Within ML-HSE06, YBr (R-3m) is found to have an estimated E_gap of 0.05 eV.
EuBiScS₃ (Cmcm) was studied in ML-HSE06, where its estimated E_gap equals 0.09 eV.
Zr₇CuAs₃P₃₅ (P6/mmm) was studied in ML-HSE06, where its estimated E_gap equals 0.00 eV.
Within ML-HSE06, Ca₂Y₄Cu₂BiTe₅S₆ (C2/m) is found to have an estimated E_gap of 0.00 eV.